Values estimated by a neural network for real and hypothetical materials (not simulated directly).

TaRh2 [I41/amd, no. 141] by ML-r2SCAN meta-GGA → formation energy per atom -0.61 eV atom⁻¹